Co$_{11}$Pd$_4$Ta$_3$ (space group Cmmm) | ML-r2SCAN | compression modulus 203 GPa
non-crystalline 53.2SiO$_2$–17.7B$_2$O$_3$–20.3TiO$_2$–8.9Y$_2$O$_3$ (mol%) | ML-r2SCAN with HSE06's shift (remark: a learned potential made the glass; this method failed a lab check) | predicted optical band gap (Tauc) 4.64 eV
cubic gold(111) on top of tetragonal CZTS(100), coincidence cell 2 | ML-r2SCAN+rVV10 (remark: this method failed a lab check) | interface separation energy 1.13 J/m2
As$_2$Cs$_2$In$_2$Se$_{17}$Si$_4$ (space group P2$_1$/c), temperature: 300 | ML-r2SCAN | average lattice thermal conductivity κ$_L$ at 300 K without isotope scattering (Boltzmann transport equation, r2SCAN) 0.315 W/(m K)
Ni4B3 on N-terminated diamond(110) | ML-r2SCAN | interfacial energy per unit area (γ$_{int}$) 5.07 J/m2
orthorhombic perovskite-structured lanthanum scandate (010) covered by cobalt aluminide (110) | ML-r2SCAN+rVV10 with HSE06 band edges | n-type barrier height 2.92 eV
(101) GeIn$_4$P$_2$Se surface (space group I-42m), from the bulk band edges | ML-HSE06 | valence band maximum below the vacuum level 5.29 eV
Hf3Bi2Te (space group C2/m), (131) surface | ML-r2SCAN+rVV10 | surface energy per unit area 0.71 J/m2
bilayer TaCoSe2 | ML-r2SCAN+rVV10 (remark: this method failed a lab check) | separation work 0.360 J/m2
Ta36AlSi17C18 (space group R3m) | ML-r2SCAN | heat of formation -0.56 eV/atom
Hf$_{16}$P$_{47}$Ru (space group I4/mmm) | ML-r2SCAN | shear modulus G 84 GPa
H$_2$I$_3$Pa (space group P6$_3$/mmc) | ML-r2SCAN+U+rVV10 | electron band mass 10.5 m0
Cu$_7$Ti (space group P4$_2$/mnm), Cu and Ti on each other's sites, charge: 0 | ML-r2SCAN | E$_f$ (close antisite pair) 0.51 eV
non-crystalline 27.3Nb$_2$O$_5$–42TeO$_2$–12.6Ta$_2$O$_5$–18.2TiO$_2$ (mol%) | ML-r2SCAN with HSE06's shift (remark: a learned potential made the glass; this method failed a lab check) | predicted optical band gap (Tauc) 3.87 eV
I-42d AgAlS2(101) on Pm-3m PbTiO3(110) | ML-r2SCAN+rVV10 with HSE06 band edges | valence-band offset (film minus the substrate) 1.27 eV
InGaP (In fraction 0.5)/AlGaAs (Al fraction 0.1875) grown on GaAs(001) | ML-HSE06 + SOC (remark: this method failed a lab check) | conduction-band offset (second layer minus the first layer) -0.04 eV
(011) Ga$_2$O$_2$Se$_2$Sr surface (space group Cccm) | ML-r2SCAN+rVV10 | valence band maximum below the vacuum level 6.20 eV
Ca4Y2Bi12Pd9Rh3 (space group P3m1) | ML-r2SCAN | predicted VBM–CBM gap 0.00 eV
K3NaTl4Br8 (space group R-3m) | ML-r2SCAN+rVV10 | heat of formation -1.42 eV/atom
BaF$_6$FrHgRb (space group P1) | ML-r2SCANh (remark: without LO-TO splitting) | maximum zone-center phonon frequency (no LO-TO splitting) 418 cm-1
F$_4$Li$_2$Zn (space group C2/m) | ML-r2SCANh | static relative permittivity 6.38
Ba$_4$O$_{15}$Pr$_2$Ti$_3$ (space group C2/c) | ML-r2SCAN+rVV10 | heat of formation -3.18 eV/atom
hexagonal tungsten mononitride (10-12) on top of cubic PtAl(110) | ML-r2SCAN+rVV10 (remark: this method failed a lab check) | interface separation energy 4.07 J/m2
(110) Al$_6$Co$_5$Cu surface (space group Cmmm) | ML-r2SCAN | work function φ 4.49 eV
Zr12Zn2CuSe24 (space group Pmma) | ML-r2SCAN | compression modulus 51.5 GPa
BaS$_4$SnZn (space group Fdd2), vanadium replacing tin | ML-HSE06 (remark: further charges may be stable) | (0/-1) charge transition level above the VBM 1.86 eV
Al$_4$HfRu$_4$TaY$_2$Zr$_2$ (space group P2$_1$/m) | ML-r2SCAN | bulk resistivity at room temperature 88 μΩ-cm
(112) PdPt$_2$Rh$_2$ surface (space group P4/nmm) | ML-r2SCAN | work function φ 5.31 eV
Al48ZrGe11O96 (space group C2/m) | ML-HSE06 | predicted VBM–CBM gap 5.82 eV
non-crystalline As$_{24}$Si$_{42}$Te$_{19}$Se$_{15}$ | ML-r2SCAN+rVV10 (remark: a learned potential made the glass) | volumetric mass density 3.91 g/cm³
a-Al$_{50}$In$_{50}$ | ML-r2SCAN+rVV10 (remark: a learned potential made the glass) | volumetric mass density 5.44 g/cm³
yttrium dodecaboride/silicon(111) | ML-r2SCAN | interfacial energy per unit area (γ$_{int}$) 1.40 J/m2